We used a machine-learned model to estimate what the named method would give for every value below; these are not calculations or measurements. Some random noise has been added.

For the dopant segregation energy (best interface site relative to the semiconductor interior, negative if the interface is preferred) for the Ga-on-Ge substitution at the buried interface of ErSi-covered Ge(110) (remark: an idealized interface), the ML-predicted r2SCAN value is about -0.20 eV.
The ML-predicted r2SCAN+rVV10 relaxed interfacial work of separation for a layer of Nb(110) on a substrate of HfSiO4(101) (zircon structure) with Mn at an areal density of 9.7 nm^-2 sandwiched between them (remark: this method failed a lab check: a work of adhesion's change between two substrates) is 2.2 J/m².
The ML-predicted r2SCAN+rVV10 value of the interfacial work of separation for Co(0001) in contact with Sn-ended orthorhombic perovskite-type SrSnO3(010) across an interface containing 4.1e14 N atoms per square centimetre (remark: this method failed a lab check: a work of adhesion's change between two substrates) is about 1.4 J/m2.
ML-predicted r2SCAN | Al at a site normally held by Si at the Nb (bcc)/Si(001) interface (remark: an idealized interface) | interfacial dopant segregation energy | about -1.1 eV
Estimated association energy (energy released on pairing, with all species neutral) for As substituting for Ge with Ni occupying one Si site as its nearest neighbour in SiGe, ordered as zinc blende (the real alloy is random) (ML-predicted HSE06): about 1.55 eV.
For the W(110)/rock salt-type TiC(110) boundary decorated with 10.1 atoms of Al per square nanometre (remark: not checked against measurements), we find the ML-predicted r2SCAN film-substrate work of separation (including relaxation, with the impurity remaining on the surface where it is more stable) to be 3.31 J/m2.
Method: ML-predicted HSE06; property: capture energy (drop in energy on adding one neutral interstitial to the neutral cluster); structure: one Ti atom in an interstitial position added to the dopant-decorated vacancy MgV in silicon; value: 2.8 eV.
ML-predicted HSE06 pairing energy (isolated neutral defects minus neutral pair, positive if bound) for Ni on the Ge sublattice directly beside P on the Ge sublattice in germanium: 1.7 eV.
Q: What is the ML-predicted HSE06 pairing energy (isolated neutral defects minus neutral pair, positive if bound) for Ge on the Si sublattice and an extra Ni atom between lattice sites in adjacent positions in the silicon lattice? A: 0.18 eV.
Density functional theory with ML-predicted HSE06 puts the association energy (energy released on pairing, with all species neutral) for Hf substituting for B in the first coordination shell of substitutional Y on the B site in bulk hexagonal BN at 1.54 eV.
Within the ML-predicted r2SCAN approximation, the bulk-to-interface transfer energy (dopant energy at the best interface site minus that in the semiconductor) for the LaRh2 (relaxed from COD 1539384)/Ge(110) heterointerface hosting a single Na interstitial (remark: an idealized interface) takes the value -1.0 eV.
